1. GdLiRaS3 (Cmcm): ML-HSE06 estimated band gap 2.96 eV
2. MnRhTe2Zr2 (P-4m2): ML-HSEsol estimated band gap 1.21 eV
3. C30H28N2O14Cd3 (P-1): ML-HSE06 estimated band gap 3.96 eV
4. BaO6SnTe (P312): ML-G0W0 with spin-orbit coupling estimated band gap 5.53 eV
5. Al2Cs2GeO9Te (P2_1/m): ML-HSE06 estimated band gap 4.66 eV
6. CoEuFSb (P4/nmm): ML-HSE06 estimated band gap 0.00 eV
7. AsCaHSr (P6_3mc): ML-HSE06 estimated band gap 2.19 eV
8. MgO9Ru2Sr3 (P-3m1): an ML model of an optimally tuned hybrid with spin-orbit coupling estimated band gap 2.43 eV
9. ScHf2PO8 (P2/c): ML-GW (G0W0 from r²SCAN) estimated band gap 6.70 eV
10. Cl6In2K3Tl (C2/m): ML-HSE06 estimated band gap 3.84 eV
11. GaH7N2O4 (P2_12_12_1): ML-HSE06 estimated band gap 5.89 eV
12. (CH3NiH3)2ZnI4 (Cmce): ML-HSE06+D3 estimated band gap 2.65 eV
13. N3Si2Y (C2/m): ML-HSE06 estimated band gap 2.35 eV
14. Fe9Mg3Sn8 (P-1): ML-HSE06 estimated band gap 0.00 eV
15. C8H20Cl2N2O3Sn (P1): ML-HSE06 estimated band gap 5.63 eV
16. AlBiO6W (P3): ML-G0W0 with spin-orbit coupling estimated band gap 3.39 eV
17. Ag2CaSn (P4/mmm): ML-HSE06 estimated band gap 0.00 eV
18. As3HLi3LuSe7 (P1): ML-HSE06 estimated band gap 1.72 eV
19. AlAsSi4 (P3m1): ML-HSE06 estimated band gap 1.16 eV
20. Ca3La4O9 (R3): ML-HSE06 estimated band gap 4.95 eV
21. AlS6Tm3 (Pnnm): ML-HSE06 (remark: 4f levels left out) estimated band gap 1.87 eV
22. Gd3LuO6 (Ibam): ML-DD-r²SCANH with spin-orbit coupling estimated band gap 5.90 eV
23. Te8Ti3V (C2/m): ML-HSE06 estimated band gap 0.00 eV
24. C9H9Cl2N3O3S (P-1): ML-HSE06 estimated band gap 4.06 eV